These calculated values have been blurred a little, so none is exact.

Approximate DFT (r2SCAN) predicts the activation energy of diffusion for migration of the Pt_Co–V_Co pair in Co (P63/mmc, hcp) to be about 1.87 eV.
Method: approximate DFT (r2SCAN); property: activation energy of diffusion; structure: Pt migration by the vacancy mechanism in Co (P63/mmc, hcp, on Co's site, paired with a vacancy of Co); value: 2.34 eV.
The approximate DFT (r2SCAN) value of the activation energy of diffusion for migration of the Mn_Au–V_Au pair in Au (Fm-3m, fcc) is about 1.42 eV.
Within the approximate DFT (r2SCAN) approximation, the activation energy of diffusion for migration of the Ge_Rh–V_Rh pair in Rh (Fm-3m, fcc) takes the value about 2.73 eV.
For migration of the In_Nb–V_Nb pair in Nb (Im-3m, bcc), the approximate DFT (r2SCAN) activation energy of diffusion is about 3.37 eV.
Note on Ti migration by the vacancy mechanism in Nb (Im-3m, bcc, on Nb's site, paired with a vacancy of Nb): activation energy of diffusion with approximate DFT (r2SCAN) is 3.34 eV.
The approximate DFT (r2SCAN) value of the activation energy of diffusion for Sn migration by the vacancy mechanism in Rh (Fm-3m, fcc, on Rh's site, paired with a vacancy of Rh) is about 3.67 eV.
The approximate DFT (r2SCAN) value of the activation energy of diffusion for migration of the Co_W–V_W pair in W (Im-3m, bcc) is about 5.20 eV.
For the activation energy of diffusion of W migration by the vacancy mechanism in Ag (Fm-3m, fcc, on Ag's site, paired with a vacancy of Ag) (remark: The lowest form has the vacancy as far from the guest as the definition allows, so they may repel, and be kept together only by the definition), approximate DFT (r2SCAN) yields 1.6 eV.
With exchange and correlation described by approximate DFT (r2SCAN), the activation energy of diffusion for migration of the Au_Nb–V_Nb pair in Nb (Im-3m, bcc) is 4.06 eV.
Checked the approximate DFT (r2SCAN) activation energy of diffusion for Cr migration by the vacancy mechanism in W (Im-3m, bcc, on W's site, paired with a vacancy of W) (remark: The final single points moved r2SCAN's barrier by +0.25 eV, so it depends on the k-points, or on which electronic state a run finds) and got 5.34 eV.
This section concerns migration of the Nb_Al–V_Al pair in Al (Fm-3m, fcc), whose activation energy of diffusion in approximate DFT (r2SCAN) is about 2.9 eV.
With exchange and correlation described by approximate DFT (r2SCAN), the activation energy of diffusion for migration of the Al_Ti–V_Ti pair in Ti (P63/mmc, hcp) is 3.42 eV.
Next is Au migration by the vacancy mechanism in Ir (Fm-3m, fcc, on Ir's site, paired with a vacancy of Ir), where approximate DFT (r2SCAN) puts the activation energy of diffusion at 3.34 eV.
